Estimated by a model fitted to DFT

We ran ML-estimated r²SCAN+rVV10 on a scheelite-type CaWO$_{4}$(112)/tetragonal CuGaSe$_{2}$(101) junction and found that its work of separation W$_{sep}$ is 0.5 J m-2.